Estimates, from a fitted model

Columns: ML-estimated refractive index; ML-estimated atomic volume [Å³]; ML-estimated characteristic Debye temperature [kelvins]; ML-estimated band gap energy [electronvolts]; ML-estimated dielectric constant
Cs2I6Ir | 2.41 40.6 96 1.4 6.6
ClH2PbO2F3 | 1.66 13.31 190 4.7 9.8
KBSn2O6 | 1.81 12.89 460 4.0 12.5
Mg0.08Ni0.92S2O6F2 | 1.54 12.90 350 4.5 4.50
Ca2Gd10O17 | 2.01 14.61 390 5.7 20.7
PbS0.6Se1.4 | 3.69 25.8 170 0.70 55
MgAlS(BS3) | 2.24 18.55 420 3.8 9.0
N2H12ZnBr4O2 (P42/mnm) | 1.67 12.86 240 5.1 6.5
AlSnI2Br3 | 2.16 36.7 120 3.0 9.9
Na3GaMoO6 | 1.73 13.54 400 3.9 7.9
KGaZrO4 | 1.80 15.01 430 5.1 12.1
Mg2Ge5O12 | 1.80 10.76 570 5.3 9.2
Pb0.541Mn0.011Cd0.273Sr0.175F2 | 1.67 15.64 250 5.4 17.5
SrH12SO9 | 1.49 9.57 360 6.7 5.9
Na2NiF4 | 1.38 11.99 450 5.5 5.6
MnH2HgCsO3 | 1.87 15.98 190 2.3 10.0